- (1 0 0) Te₂S₅ surface [C2, no. 5]: ML-r2SCAN E_surf 0.1 J/m2
- Ca₂YLuAg₂S₆ [P1̄, no. 2]: ML-r²SCAN and r²SCAN+rVV10 static dielectric constant ε0 16
- Au₂In₃ [P6₃/mmc, no. 194], V(In)[0] center, In-rich: ML-r2SCAN formation energy E_f 1.0 eV
- CuZn(110) bonded to Sn-terminated SrSnO₃(010): ML-r²SCAN+rVV10 with HSE06 band edges n-type barrier height 0.9 eV
- Cr₃Co₄ [I4/mmm, no. 139]: ML-PBEsol electron-phonon resistivity at 300 K 42 μΩ·cm
- Mg2Zn15Al2 [R-3m]: ML-r2SCAN predicted band-gap energy 0.0 eV
- CaZnSe₂ [P4̄m2, no. 115]: ML-r²SCAN+rVV10 hole effective mass 1.4 m_0
- LaAlS₃ [Pnma, no. 62]: ML-r2SCAN rigidity modulus 46 GPa
- (1 1 1) Mn₇Ir surface [Fm3̄m, no. 225]: ML-BEEF-vdW, on RPBE's structures BEEF-vdW hydrogen adsorption energy E_ads -0.6 eV
- (101̄1) YMn₆Sn₄Ge₂ surface [P6/mmm, no. 191]: ML-r2SCAN work function Φ 4.4 eV
- HgₓMg₁₋ₓS (x = 0.25)/HgₓZn₁₋ₓS (x = 0.4375) heterostructure, strained to GaAs (001): ML-HSE06+SOC (remark: this method failed a lab check) conduction band lineup (Hg₀.₄₃₇₅Zn₀.₅₆₂₅S measured from Hg₀.₂₅Mg₀.₇₅S) -0.6 eV
- La₂SiAuSb₂ [P6̄m2, no. 187]: ML-r2SCAN ΔEf -1.0 eV/atom
- NbRh₃ on diamond(100): ML-r2SCAN interfacial energy 4.2 J/m2
- amorphous Si73Mg22Ta5 oxide: an ML model of a learned potential dens. 2.6 g/cc
- BaCa₂Ga₂N₄ [Cm, no. 8]: ML-HSE06 clamped-ion dielectric permittivity ε(∞) 5.6
- Zr₃Zn₅Co₆ [Im3̄m, no. 229]: ML-r2SCAN bulk modulus B 132 GPa
- PtNi₃ [Cm, no. 8]: ML-r2SCAN Drude plasma frequency 5.5 eV
- SmCoCN [P4/nmm]: ML-r2SCAN electron-phonon resistivity at 300 K 29 μΩ·cm
- VCoSi on SiGe(001): ML-r²SCAN with HSE06 band edges (remark: this method failed a lab check) n-type barrier height 0.7 eV
- monolayer BiOCl on CoSi2(111): ML-r²SCAN+rVV10 with HSE06 band edges (remark: this method failed a lab check) n-type barrier height 0.2 eV
- Ru(0001) bonded to Y₂O₃(110): ML-r²SCAN+rVV10 (remark: this method failed a lab check) W_sep 1.5 J/m2
- Si₁₋ₓGeₓ (x = 0.96875)/HgₓZn₁₋ₓS (x = 0.5625) heterostructure, strained to InP (001): ML-HSE06+SOC (remark: this method failed a lab check) conduction band lineup (Hg₀.₅₆₂₅Zn₀.₄₃₇₅S measured from Si₀.₀₃₁₂₅Ge₀.₉₆₈₇₅) -0.4 eV
- zinc tetracyanonickelate(II) (ZnNi(CN)₄) [P4₂/mcm, no. 132]: ML-r2SCAN (remark: without LO-TO splitting) ω_max(Γ) 2330 1/cm
- Ge3SiTe5 [Pc], (010) surface: ML-r²SCAN+rVV10 E_surf 0.3 J/m2
- β-(AlₓGa₁₋ₓ)₂O₃ (x = 0.25)/β-Al₁.₂₅In₀.₅Ga₀.₂₅O₃ heterostructure, strained to β-Al₁.₂₅Ga₀.₇₅O₃ (010): an ML model of a dielectric-dependent hybrid+SOC (remark: this method failed a lab check) conduction band lineup (β-Al₁.₂₅In₀.₅Ga₀.₂₅O₃ measured from β-Al₀.₅Ga₁.₅O₃) -0.2 eV
- a-SiO<sub>2</sub>-TiO<sub>2</sub> (molar ratio 91:9): ML-r²SCAN+rVV10 (remark: a learned potential made the glass) dens. 2.3 g/cc
- TiV₈CuO₂₂ [Pnna, no. 52]: ML-r2SCAN clamped-ion dielectric permittivity ε(∞) 6.3
- La₄ON [P4/nmm, no. 129]: ML-r²SCAN+U (remark: without LO-TO splitting) ω_max(Γ) 386 1/cm
- Cs₂TiO(P₂O₇) [P2₁2₁2₁, no. 19]: ML-r2SCAN (remark: without LO-TO splitting) ω_max(Γ) 1210 1/cm
- VNi₈Si₂ [Immm, no. 71]: ML-r2SCAN predicted band-gap energy 0.0 eV
- Li₆Mg₆GaAlP₈ [F4̄3m, no. 216]: ML-r2SCAN predicted band-gap energy 1.8 eV
- Sc₈Al₂GeSe₅ [P4/mmm, no. 123]: ML-r2SCAN electron-phonon resistivity at 300 K 31 μΩ·cm